# ML estimates

When amorphous Te-Ta-Ca-O-N (cation ratio Te:Ta:Ca = 58:29:13, N/(N+O) = 0.22) is calculated with ML-r2SCAN (remark: a learned potential made the glass), the estimated gap with tail states is 2.23 eV.
When amorphous Ga–As–Sb–Te (30 at.% Ga, 25 at.% As, 8 at.% Sb and 37 at.% Te) is calculated with ML-HSE06 (remark: a learned potential made the glass), the estimated gap without tail states is 1.61 eV.
We ran ML-r²SCAN+D3 on amorphous Si–Sb–Se–S (15 at.% Si, 31 at.% Sb, 45 at.% Se and 9 at.% S) (remark: a learned potential made the glass) and found that its estimated gap without tail states is 1.64 eV.
We ran ML-r2SCAN on amorphous SiAlSrOx (Si:Al:Sr = 53:44:3) (remark: a learned potential made the glass) and found that its estimated gap with tail states is 4.55 eV.
We ran ML-HSE06 on amorphous Ga–Sb–Se (6 at.% Ga, 62 at.% Sb and 32 at.% Se) (remark: a learned potential made the glass) and found that its estimated gap without tail states is 1.32 eV.
We ran ML-HSE06 on amorphous Sb14Te86 (remark: a learned potential made the glass) and found that its estimated gap without tail states is 1.05 eV.
When amorphous SiYSrOx (Si:Y:Sr = 71:17:12) is calculated with ML-HSE06 (remark: a learned potential made the glass), the estimated gap with tail states is 5.71 eV.
We ran ML-r2SCAN on amorphous Si77Ta17Y6 oxide (remark: a learned potential made the glass) and found that its estimated gap with tail states is 4.17 eV.
We ran ML-HSE06 on amorphous Ge–Si–Te–Se (8 at.% Ge, 43 at.% Si, 16 at.% Te and 33 at.% Se) (remark: a learned potential made the glass) and found that its estimated gap without tail states is 2.03 eV.
When amorphous Y-Ga-Al-O-N (cation ratio Y:Ga:Al = 45:36:19, N/(N+O) = 0.09) is calculated with ML-HSE06 (remark: a learned potential made the glass), the estimated gap with tail states is 4.16 eV.
We ran ML-HSE06 on amorphous Si-Ti-Y-O-N (cation ratio Si:Ti:Y = 66:22:12, N/(N+O) = 0.39) (remark: a learned potential made the glass) and found that its estimated gap with tail states is 3.17 eV.
When amorphous gallium aluminum oxide (Ga0.97Al0.03O1.5) is calculated with ML-r2SCAN (remark: a learned potential made the glass), the estimated gap with tail states is 3.13 eV.